Task: estimate the ML-r²SCAN+rVV10 with HSE06 band edges result for a film of TmTl (110) on CaTiO3 (010) (remark: this method failed a lab check; 4f levels left out).
Answer: electron barrier 0.1 eV

Task: estimate the ML-r²SCAN result for melt-quenched amorphous Ga0.67Sn0.33O1.67 (remark: a learned potential made the glass).
Answer: static dielectric constant 13

Task: estimate the ML-r²SCAN with HSE06's shift result for melt-quenched amorphous Sn0.52Ga0.37W0.11O1.93 (remark: a learned potential made the glass; this method failed a lab check).
Answer: predicted Tauc gap 3.2 eV

Q: What does ML-r²SCAN give for the (110) face of Hf2TcIr (No. 225)?
A: The work function is 4.4 eV.